1. Ag (100) [Fm$\bar{3}$m] contact to BN (0001) [P6$_{3}$/mmc]: ML-r2SCAN+rVV10 with HSE06 band edges (remark: this method failed a lab check) n-type SBH 2.33 eV
2. dicalcium silicide (space group No. 62), substitutional sodium impurity at the calcium site: ML-DD-RSH-CAM (remark: further charges may be stable) acceptor level (0/-) above E$_{v}$ 0.00 eV
3. gallium monotelluride (space group No. 166): ML-r2SCAN and r2SCAN+rVV10 ion-clamped dielectric constant 8.7
4. AgTlPaCl6 (space group P-31c): ML-r2SCAN+rVV10 estimated E$_{g}$ 1.17 eV
5. magnesium cadmium zinc telluride (MgCd$_{2}$ZnTe$_{4}$) (space group No. 82), substitutional yttrium impurity at the cadmium site, in the growth environment that most promotes this defect: ML-r2SCAN+rVV10 with HSE06 band edges (remark: further charges may be stable) E$_{form}$ (E$_{F}$ at midgap) 1.07 eV
6. SrMgTe2 (space group R-3m), (01-12) surface, from the bulk band edges: ML-r2SCAN+rVV10 IP 5.11 eV
7. CoMnCs$_{2}$Ge$_{4}$O$_{12}$ (space group No. 161): ML-r²SCAN estimated E$_{g}$ 1.27 eV
8. lanthanum gold aluminum germanide (La$_{2}$Au$_{4}$Al$_{3}$Ge) (space group No. 115), (111) facet: an ML model of the study of adsorption in HSE06+D4 (starting from r2SCAN's structures) E$_{ads}$(H) from HSE06+D4 -0.48 eV
9. Nb$_{2}$O$_{5}$ (100) [C2/c]/CaO$_{2}$ (001) [I4/mmm] heterostructure: ML-r2SCAN+rVV10 with HSE06 band edges valence band discontinuity ΔE$_{v}$ (positive if higher in Nb$_{2}$O$_{5}$) -1.59 eV
10. GaHf3C2 (space group P63/mmc), (11-23) surface: ML-RPBE RPBE ΔE$_{ads}$(*O) -2.60 eV
11. GdZn5Co2Pt2 (space group P2): ML-r²SCAN plasma frequency 2.86 eV
12. amorphous Si70Zr18Al12 oxide: ML-r2SCAN+rVV10 (remark: a learned potential made the glass) ΔE$_{f}$ -3.09 eV per atom
13. R-3 Mo3Te4(01-12) on C2/c YNbO4(010): ML-r2SCAN+rVV10 with HSE06 band edges (remark: this method failed a lab check) n-type SBH 1.70 eV
14. amorphous P57Pb29La14 oxide: ML-r2SCAN+rVV10 (remark: a learned potential made the glass) Young's modulus (Y) 42.4 GPa
15. manganese technetium carbide (Mn$_{2}$Tc$_{2}$C$_{3}$) (space group No. 12): ML-r²SCAN ΔH$_{f}$ 0.04 eV per atom
16. K$_{3}$BP$_{2}$ (space group No. 15), 300 K: ML-r2SCAN+rVV10 κ$_{L}$ (isotopically pure) 0.97 W m⁻¹ K⁻¹